Machine-learning estimates for real and hypothetical materials

ML-DFT (r2SCAN) run on Y5Cr2Ge8 in P4/mbm, #127 finished: plasma frequency = 2.07 eV
ML-DFT (r2SCAN) run on YPtSb in F-43m finished: electronic permittivity by r2SCAN = 17.2
ML-r²SCAN with HSE06 band edges run on AgHg2AlS4 in I-42m, #121, Li incorporated on the Hg sublattice, at the chemical potential limit most favorable to the defect (remark: further charges may be stable) finished: formation energy with Fermi level in mid gap = 0.28 eV
ML-DFT (r2SCAN) run on MnAu6SiAs3 in P-6m2, #187 finished: plasma frequency = 3.87 eV
ML-r²SCAN+rVV10 run on Sb3AsS6 in Pmn21 finished: electron effective mass = 0.43 electron masses
ML-r²SCAN with HSE06 band edges run on ErSi on 4H-SiC(0001) (remark: this method failed a lab check; 4f levels left out) finished: electron barrier = 1.11 eV
ML-hybrid DFT (HSE06) run on BaLaMgNbO6 in R3 finished: predicted band gap = 5.04 eV
ML-hybrid DFT (HSE06) run on Mg4Te3S in Pmn21, #31, vacancy on the S sublattice (remark: further charges may be stable) finished: transition level above valence band (0/-1) = 3.11 eV
ML-r²SCANh run on Ba3SrIrO6 in R-3c, #167 (remark: without LO-TO splitting) finished: highest zone-center phonon = 572 cm⁻¹
ML-hybrid DFT (HSE06) run on PdSnO2 in R-3m, #166 finished: predicted band gap = 0.00 eV
ML-r²SCAN+rVV10 run on Zn2O(CN2) in Pmn21, #31 finished: electron effective mass = 0.51 electron masses
ML-r²SCAN with HSE06 band edges run on SrZr(PO4)2 in P-1, F on O's site, in the growth that favours it most (remark: further charges may be stable) finished: formation energy with Fermi level in mid gap = 0.36 eV
ML-HSE06 + spin-orbit coupling run on Mg0.1875Cd0.0625Zn0.75O/Al0.5Ga0.5N on AlN(10−10) (remark: this method failed a lab check) finished: electron barrier from the first layer into the second = 0.92 eV
ML-r²SCAN+rVV10 with HSE06 band edges run on Ba3As14(011) contacted by YGa2(10-11) (remark: this method failed a lab check) finished: electron barrier = 0.71 eV
ML-r²SCAN+rVV10 run on bilayer MgSe3 (remark: this method failed a lab check) finished: work of separation = 0.308 J/m²
ML-DFT (r2SCAN) run on SmAcO3 in Pnma, #62 (remark: without LO-TO splitting) finished: highest zone-center phonon = 586 cm⁻¹
ML-r²SCAN+rVV10 run on In2SnSe in I41/amd, #141, (310) surface plane finished: work function = 4.27 eV
ML-DFT (r2SCAN) run on melt-quenched amorphous Si0.6Y0.25B0.08Bi0.07O1.8 (remark: a learned potential made the glass) finished: static dielectric constant = 7.9
ML-DFT-PBEsol run on CaAl2Zn6PtRh11 in Cmcm, #63 finished: formation energy = -0.45 eV per atom
ML-r²SCAN+rVV10 with HSE06 band edges run on 1L-ZrS2/Mo(111) (remark: this method failed a lab check) finished: electron barrier = 0.53 eV
ML-hybrid DFT (HSE06) run on Tl6SnBr8 in R-3 finished: predicted band gap = 3.26 eV
an ML model of a dielectric-dependent hybrid + spin-orbit coupling run on YIn0.75Sc0.25O3–Pb0.5Sr0.5TiO3 heterointerface, pseudomorphic on LaAl0.5Ga0.5O3(001) (remark: this method failed a lab check) finished: electron barrier from the first layer into the second = -2.11 eV
ML-r²SCAN+rVV10 run on GaInCl4 in I-4, #82 finished: electron effective mass = 1.01 electron masses
ML-hybrid DFT (HSE06) run on AuTlP4 in F222, #22 finished: predicted band gap = 0.49 eV